# Surrogate-model predictions for known or invented materials (not first-principles results)

ML-r2SCAN+rVV10 with HSE06 band edges run on CdAl2Te4 (I-4), Mg on Al's site (remark: further charges may be stable) finished: transition level above valence band (0/-1) = 0.27 eV
ML-DFT-HSE06 run on barium hexafluorotitanate (BaTiF6) (R-3m), point defect Ga_Ti (remark: further charges may be stable) finished: transition level above valence band (0/-1) = 1.48 eV
ML-r2SCAN with HSE06 band edges run on lithium hexafluoroaluminate (Li3AlF6) (I-43m), point defect V_F (remark: further charges may be stable) finished: transition level above valence band (0/-1) = 8.40 eV
ML-r2SCAN with HSE06 band edges run on ordered Ba0.75Sr0.25O (Cmmm), point defect Li_Sr (remark: further charges may be stable) finished: transition level above valence band (0/-1) = 0.45 eV
ML-r2SCAN with HSE06 band edges run on Y2O3 (Pnma), Mn on Y's site (remark: further charges may be stable) finished: transition level above valence band (0/-1) = 2.27 eV
ML-DD-RSH-CAM run on Mg6AlAsP4 (Cc), point defect V_P (remark: further charges may be stable) finished: transition level above valence band (0/-1) = 1.96 eV
ML-DFT-HSE06 run on Ba2LaAg5S6 (C2/m), point defect Mg_La (remark: further charges may be stable) finished: transition level above valence band (0/-1) = 0.05 eV
ML-DD-RSH-CAM run on AGSe (AgGaSe2) (I-42d), point defect V_Se (remark: further charges may be stable) finished: transition level above valence band (0/-1) = 1.52 eV